A fitted model's guesses for possibly hypothetical materials (not simulated directly)

At the ML-r²SCAN+rVV10 level, the neutral O vacancy (V_O) in monoclinic C₁₁H₁₃N₅O₄ (P2₁, No. 4) (O-rich regime) shows an energy of formation of 1.66 eV.

At the ML-DFT-r2SCAN level, the neutral Tl vacancy (V_Tl) in monoclinic Ca₆Ta₃TlN₉ (Cc, No. 9) (Tl-rich regime) shows an energy of formation of 0.21 eV.

According to ML-r²SCAN+rVV10, a neutral P vacancy in PSbSe3 (Pnma) (P-rich) has an energy of formation of 0.53 eV.

At the ML-DFT-r2SCAN level, a neutral N vacancy in Ti4FeN2 (Cmcm) (N-rich) shows an energy of formation of 4.40 eV.

At the ML-DFT-PBEsol level, the neutral Ca vacancy (V_Ca) in cubic CaPt (Pm3̄m, No. 221) (Ca-rich regime) shows an energy of formation of 2.96 eV.

At the ML-DFT-r2SCAN level, the neutral Zr vacancy (V_Zr) in tetragonal Zr₂Pt₃CuSi₄ (P4̄m2, No. 115) (Zr-rich regime) shows an energy of formation of 3.38 eV.

According to ML-r²SCAN+rVV10, the neutral U vacancy (V_U) in monoclinic Cs₂KUSe₄ (P2/m, No. 10) (U-rich regime) has an energy of formation of 7.45 eV.

At the ML-DFT-r2SCAN level, the neutral Ir vacancy (V_Ir) in hexagonal ScMn₂Zn₄Fe₂Ir₅ (P6̄m2, No. 187) (Ir-rich regime) shows an energy of formation of 1.11 eV.

According to ML-r²SCAN+rVV10, the neutral Ca vacancy (V_Ca) in orthorhombic SrCa₃Ni (Pmn2₁, No. 31) (Ca-rich regime) has an energy of formation of 1.25 eV.

At the ML-DFT-r2SCAN level, a neutral Ca vacancy in CaY2Ni9 (R-3m) (Ca-rich) shows an energy of formation of 2.60 eV.

At the ML-DFT-r2SCAN level, the neutral B vacancy (V_B) in orthorhombic Zr₄BAg (Imma, No. 74) (B-rich regime) shows an energy of formation of 2.21 eV.

At the ML-DFT-r2SCAN level, the neutral Zr vacancy (V_Zr) in tetragonal Zr₄RhP (P4/mcc, No. 124) (Zr-rich regime) shows an energy of formation of 2.82 eV.

According to ML-DFT-r2SCAN, a neutral Rh vacancy in NbRhPtCu (I-4m2) (Rh-rich) has an energy of formation of 2.26 eV.

At the ML-r²SCAN+rVV10 level, the neutral As vacancy (V_As) in monoclinic Sr₆As₂PN (P2₁/c, No. 14) (As-rich regime) shows an energy of formation of 3.76 eV.

At the ML-r²SCAN+U level, the neutral Co vacancy (V_Co) in triclinic CoPtGa₂O₆ (P1̄, No. 2) (Co-rich regime) shows an energy of formation of 3.52 eV.

At the ML-r²SCAN+U level, the neutral O vacancy (V_O) in rhombohedral Sr₃Zn₂O₆ (R3̄c, No. 167) (O-rich regime) shows an energy of formation of 0.41 eV.

According to ML-DFT-r2SCAN, the neutral Sc vacancy (V_Sc) in orthorhombic Sc₂Zn₂Sn (Pnnm, No. 58) (Sc-rich regime) has an energy of formation of 2.20 eV.

At the ML-r²SCAN+rVV10 level, the neutral Se vacancy (V_Se) in trigonal InGeSe₃ (P3̄1m, No. 162) (Se-rich regime) shows an energy of formation of 1.69 eV.

At the ML-r²SCAN+U level, the neutral O vacancy (V_O) in trigonal CsCr₂OsO₆ (P312, No. 149) (O-rich regime) shows an energy of formation of 4.49 eV.

According to ML-DFT-r2SCAN, the neutral Co vacancy (V_Co) in tetragonal FeCo₁₄Ge (P4/mmm, No. 123) (Co-rich regime) has an energy of formation of 1.18 eV.

According to ML-DFT-r2SCAN, the neutral N vacancy (Vac_N) in monoclinic VSc₄N₄ (C2/m, No. 12) (N-rich regime) has an energy of formation of 4.31 eV.

At the ML-DFT-r2SCAN level, a neutral N vacancy in K2HfN2 (Ibam) (N-rich) shows an energy of formation of 3.68 eV.

According to ML-DFT-r2SCAN, a neutral Ga vacancy in GaZr3N2 (P63/mmc) (Ga-rich) has an energy of formation of 3.07 eV.

At the ML-r²SCAN+rVV10 level, the neutral Br vacancy (V_Br) in tetragonal Ca₄AsSe₂Br (I4/mmm, No. 139) (Br-rich regime) shows an energy of formation of 4.43 eV.